# Learned estimates of DFT results for possibly hypothetical materials

formula, method, remark, valence band step from the substrate to the film [eV]
boron arsenide (110)/barium dititanate (10-1) interface, ML-r2SCAN+rVV10 with HSE06 band edges, -, 2.89
"R-3m KHoS2(0001) on I-42d ZnGeP2(110), fit 2", ML-r2SCAN+rVV10 with HSE06 band edges, 4f levels left out, 0.90
sodium bromide (100)/LuNiSb (110) interface, ML-r2SCAN+rVV10 with HSE06 band edges, -, -4.57
zinc telluride (110)/orthorhombic bismuth vanadate (010) interface, ML-r2SCAN+rVV10 with HSE06 band edges, -, 2.80
SrSi6N8 (100)/silicon (110) interface, ML-r2SCAN+rVV10 with HSE06 band edges, -, -2.30
"barium zirconate (110)/lead selenide (100) interface, lattice match 2", ML-r2SCAN+rVV10 with HSE06 band edges, -, -2.85
tin niobate (100)/tungsten disulfide (0001) interface, ML-r2SCAN+rVV10 with HSE06 band edges, -, -0.10
P3m1 CuScS2(11-20) on Pna21 ZnGeN2(010), ML-r2SCAN+rVV10 with HSE06 band edges, -, 1.43
InGaO3 (11-20)/Ag2SiS3 (001) interface, ML-r2SCAN+rVV10 with HSE06 band edges, -, -1.49
"copper(I) bromide (111)A/lithium selenide (110) interface, lattice match 3", ML-r2SCAN+rVV10 with HSE06 band edges, -, 0.69
magnesium titanate (0001)/tribarium silicate (110) interface, ML-r2SCAN+rVV10 with HSE06 band edges, -, -1.87
beryllium telluride (110)/BaMg2Bi2 (10-11) interface, ML-r2SCAN+rVV10 with HSE06 band edges, -, -1.77
rubidium oxide (111)/yttrium orthosilicate (11-1) interface, ML-r2SCAN+rVV10 with HSE06 band edges, -, 2.39
"BaMg2Sb2 (0001)/cubic lanthanum aluminate (100) interface, lattice match 3", ML-r2SCAN+rVV10 with HSE06 band edges, -, 3.72
F-43m BAs(110) on F-43m SiC(110), ML-r2SCAN+rVV10 with HSE06 band edges, -, 1.53
La2Pd2O5 (110)/calcium orthovanadate (100) interface, ML-r2SCAN+rVV10 with HSE06 band edges, -, 2.13